ML-DFT-HSE06 predicts that PbBi2Nb2O9 (space group I4_1/a) has an ε_∞ of 5.8.
ML-r2SCAN+rVV10 gives the copper(111)–tin monosulfide monolayer interface a work per unit area to rigidly separate the interface of 1.0 J/m².
ML-DFT-r2SCAN gives AlNbRu2Bi2 (space group Pm) a K_0 of 137 GPa.
ML-r2SCAN+rVV10 predicts that tin(100) on top of zirconium nitride (001) (remark: this method failed a lab check) has a work of separation of 1.5 J/m².
ML-r2SCAN+rVV10 predicts that SrBi2O4(100) [C2/m]/barium hexafluorostannate (01-12) [R-3] (remark: this method failed a lab check) has a work of separation of 0.3 J/m².
ML-DFT-r2SCAN gives a neutral vanadium monovacancy (v_V) in Ta2VRh3 (space group Pmma) (V-rich) a defect formation enthalpy ΔH_f of 2.2 eV.
ML-DFT-r2SCAN gives the (0001) surface of Cr2(TeO3)3 (space group P-3c1) (from the bulk band edges) an ionization potential of 4.9 eV.
ML-r2SCAN+rVV10 predicts that Cd(0001) on HfO2(100) (polar orthorhombic hafnia structure) (remark: this method failed a lab check) has a work of separation of 0.5 J/m².
ML-DFT-r2SCAN predicts that Ca2LaZnAs2Pd2 (space group Cmmm) has a shear modulus of elasticity of 33 GPa.
an ML model of a learned potential predicts that non-crystalline Si0.42Sc0.35Mg0.23O1.595 has a mass density of 3.0 g/cc.
ML-DFT-r2SCAN predicts that crystalline HfMoC2/hafnium oxide, interfacial oxygen 2 nm⁻² (remark: a learned potential made the glass) has an unrelaxed W_ad of 3.7 J/m².
ML-r2SCAN+rVV10 with HSE06 band edges gives a palladium(110) [Fm-3m]/magnesium bismuthate (110) [P4_2/mnm] Schottky contact (remark: this method failed a lab check) a Φ_Bn of -0.8 eV.
ML-DFT-r2SCAN predicts that TaTiRh4Al2 (space group P4/mmm) has a K_0 of 225 GPa.
ML-DFT-r2SCAN predicts that the (001) surface of Cr2TaIn (space group P4/nmm) has a vacuum work function of 4.0 eV.
an ML model of a dielectric-dependent hybrid + SOC predicts that the junction between β-(In0.125Ga0.875)2O3 and β-AlIn0.25Ga0.75O3 on β-In0.25Ga1.75O3(010) (remark: this method failed a lab check) has a conduction band discontinuity ΔE_c (positive if higher in the second layer) of 0.8 eV.
ML-HSE06 + SOC predicts that In0.375Ga0.625As/In0.3125Al0.6875P on GaSb(001) (remark: this method failed a lab check) has a conduction band discontinuity ΔE_c (positive if higher in the second layer) of 0.6 eV.
ML-DFT-r2SCAN gives the (001) surface of CaNi2Sb2 (space group I4/mmm) a vacuum work function of 2.8 eV.
ML-r2SCAN+rVV10 gives platinum(001) on top of B-ended dimolybdenum boride (001) (remark: this method failed a lab check) a work of separation of 4.9 J/m².
ML-r2SCAN+rVV10 predicts that Ba3Bi2Se2S4 (space group R-3m) has a shear modulus of elasticity of 22 GPa.
ML-r2SCAN with HSE06 band edges predicts that substitutional fluorine on the oxygen site (F_O) in valentinite (Sb2O3) (remark: further charges may be stable) has a (1+/0) level relative to the valence band maximum of 2.7 eV.
ML-r2SCAN with HSE06 band edges gives a hydrogen interstitial defect (H_i) in PbCO3 (space group Pnma) (in the growth that favours it most) (remark: further charges may be stable) an E_form (E_F at midgap) of 0.9 eV.
ML-DFT-r2SCAN gives RbYS2O8 (space group P4/ncc) (remark: without LO-TO splitting) a highest-frequency Γ mode without LO–TO splitting of 1247 cm⁻¹.
an ML model of the study of adsorption in HSE06+D4 (starting from r2SCAN+rVV10's structures) gives the (103) surface of MgPd2Se3 (space group Imm2) a ΔE_ads of S (HSE06-D4) of -0.2 eV.
ML-DFT-r2SCAN gives BaSrWO5 (space group Pnma) a predicted E_g of 3.2 eV.